Estimates, from a fitted model

For each compound: ML-estimated energy gap [eV]; ML-estimated bulk modulus [GPa]; ML-estimated highest Γ-point phonon frequency [cm⁻¹]; ML-estimated thermal conductivity [W/mK]; ML-estimated melting temperature T_m [K]
Ga0.9As1.1O0.15: 1.1 70 441 3.66 1222
Y0.08Sc0.92N: 1.3 214 544 11.9 2977
GeS$_{0.25}$Se$_{0.75}$ [Pnma, #62]: 1.3 37.6 280 1.48 862
Ag0.135Rb0.015Bi2Te3: 0.20 34.1 134 1.07 840
Hf$_{2}$Eu$_{2}$Se$_{2}$O$_{5}$: 1.8 124 559 3.19 2075
Ge$_{0.62}$TePb$_{0.38}$: 0.48 33.8 155 0.78 820
O$_{0.05}$Se$_{0.95}$: 1.9 14.2 403 1.03 440
Mg$_{0.95}$Cu$_{0.05}$Fe$_{4}$NiO$_{8}$: 1.9 174 692 6.5 1753
CdS$_{0.49}$Se$_{0.51}$: 2.0 57 274 6.5 1538
Sn$_{13}$K$_{2}$Te$_{3}$Br$_{24}$: 2.4 17.8 185 0.370 587
Na$_{0.2}$Rb$_{0.8}$Br: 6.7 15.0 123 1.22 887
Y$_{0.8}$S$_{3}$Er$_{1.2}$: 2.4 79 341 1.71 1804
Cu$_{1.222}$Ga$_{5.1351}$Y$_{0.0519}$Se$_{7.591}$: 1.8 49.6 278 2.62 1307
GdLiCs$_{2}$F$_{6}$: 8.6 37.1 449 1.23 1088
K2V2SO9: 2.2 32.9 1203 1.70 862
Pb$_{3}$PtRb$_{2}$Br$_{12}$: 2.0 14.5 205 0.354 664